RbLuYSbO6 (C2), (110) surface / ML-r2SCAN meta-GGA / ionization energy: 4.9 eV
HfCoS<sub>3</sub> (R-3), (01-12) slab / ML-r2SCAN+rVV10 / ionization energy: 5.8 eV
CaIn2I8 (C2/m) / ML-r2SCAN+rVV10 / hole mass: 1.9 m_e
Al<sub>3</sub>PtLi<sub>2</sub>O<sub>6</sub> (P1) / ML-r2SCAN meta-GGA / plasma frequency: 2.0 eV
ErAgAsS3 (Pm) / ML-r2SCAN+rVV10 / shear modulus: 22 GPa
zinc tin nitride (ZnSnN<sub>2</sub>) (Pna2<sub>1</sub>), Zn diffusing interstitially, ion charge: 2, path: the easiest / ML-r2SCAN on a learned potential's paths / migration barrier: 0.5 eV
a-AlSiTaO<sub>x</sub> (Al:Si:Ta = 58:27:15) / an ML model of a learned potential / density: 3.5 g/cm³
germanium tetrafluoride (GeF<sub>4</sub>) (I4<sub>1</sub>/amd) / ML-r2SCAN meta-GGA / predicted band gap: 5.4 eV
AgNbO<sub>3</sub>–Ca<sub>0.5</sub>Ba<sub>0.5</sub>GeO<sub>3</sub> heterointerface on KNbO<sub>3</sub>(001) / an ML model of a dielectric-dependent hybrid + spin-orbit coupling (remark: this method failed a lab check) / hole barrier from the first layer into the second: 0.6 eV
Zn(0001) coating on MgF<sub>2</sub>(101) / ML-r2SCAN+rVV10 (remark: this method failed a lab check) / work of separation: 0.3 J/m²
ordered Sr<sub>0.5</sub>Ca<sub>0.5</sub>Zr<sub>2</sub>TiS<sub>6</sub> (P3m1) / ML-r2SCAN meta-GGA / predicted band gap: 0.0 eV
GeO<sub>2</sub>(110) (P4<sub>2</sub>/mnm)/CsAu(110) (Pm-3m) heterojunction / ML-r2SCAN+rVV10 with HSE06 band edges / valence offset (film less substrate): -3.5 eV